Ca2P7Cl (P213, no. 198) was studied in ML-r²SCAN shifted to the HSE06 gap, where its refractive index at 589 nm equals 2.81.
Within ML-r²SCAN, the (10-2) facet of Ge2Se3 (P21/c, no. 14) (from the bulk band edges) is found to have an electron affinity of 4.09 eV.
Within ML-r²SCAN, Sr2Mg3TaInMo9 (P-3m1, no. 164) is found to have a maximum ρλ over the transport axes of 88 ×10⁻¹⁶ Ω m².
Ba3CoON2 (P4/mmm, no. 123) (300 K) was studied in ML-r²SCAN, where its specific-heat-weighted anharmonic phonon linewidth in percent of frequency equals 5.08.
Within ML-HSE06+SOC, Si0.0625Ge0.9375/Si0.21875Ge0.78125 on Si0.5Ge0.5(001) is found to have a predicted bandgap of Si0.0625Ge0.9375 of 0.72 eV.
Within ML-r²SCAN, K2PaNbTe2O12 (P-1, no. 2) is found to have a conduction-band Fröhlich electron–phonon coupling constant of 4.3.
Cs8OBr3Cl3 (R-3m, no. 166) was studied in ML-r²SCAN+SOC, where its bandgap (r2SCAN, SOC included) equals 2.06 eV.
Ag3TeS3Cl (R3m) was studied in ML-r²SCAN+SOC, where its hole-band spin splitting equals 0.23 meV.